Output of a DFT surrogate for possibly hypothetical materials (not calculations).

ML-r²SCAN+rVV10 with HSE06 band edges run on Mo (110) on CaF2 (111) finished: electron barrier height = 3.23 eV
ML-r²SCAN+rVV10 with HSE06 band edges run on Au (111) on Ti-terminated CaTiO3 (010) finished: electron barrier height = 1.00 eV
ML-r²SCAN+rVV10 with HSE06 band edges run on W (110) on La2O3 (0001) finished: electron barrier height = 1.45 eV
ML-r²SCAN+rVV10 with HSE06 band edges run on Ir (001) on AlN (10−10) finished: electron barrier height = 3.44 eV
ML-r²SCAN+rVV10 with HSE06 band edges run on Co (0001) on SnO2 (101) finished: electron barrier height = -0.05 eV
ML-r²SCAN+rVV10 with HSE06 band edges run on CuAu (101) on SrF2 (110) finished: electron barrier height = 4.39 eV
ML-r²SCAN+rVV10 with HSE06 band edges run on Pt(111) on SnO(001) (litharge structure) finished: electron barrier height = -0.06 eV
ML-r²SCAN+rVV10 with HSE06 band edges run on Li (110) on α-cristobalite-structured SiO2 (001) finished: electron barrier height = 2.09 eV
ML-r²SCAN+rVV10 with HSE06 band edges run on RuAl (110) on CaMoO4 (112) finished: electron barrier height = 0.71 eV
ML-r²SCAN+rVV10 with HSE06 band edges run on Sn(100) on La2SiO5(−101) (X1 oxyorthosilicate structure) finished: electron barrier height = 2.78 eV
ML-r²SCAN+rVV10 with HSE06 band edges run on Ag (111) on 4H-structured SiC (11−20) finished: electron barrier height = 1.53 eV
ML-r²SCAN+rVV10 with HSE06 band edges run on Pt (111) on PbWO4 (101) finished: electron barrier height = 2.75 eV
ML-r²SCAN+rVV10 with HSE06 band edges run on Co (0001) on CaMoO4 (001) finished: electron barrier height = 0.72 eV
ML-r²SCAN+rVV10 with HSE06 band edges run on Pd (001) on LiTaO3 (11−20) finished: electron barrier height = 1.93 eV
ML-r²SCAN+rVV10 with HSE06 band edges run on Ag (001) on layered boron nitride-structured BN (0001) finished: electron barrier height = 2.68 eV
ML-r²SCAN+rVV10 with HSE06 band edges run on Pd (111) on α-silicon nitride-structured Si3N4 (0001) finished: electron barrier height = 4.38 eV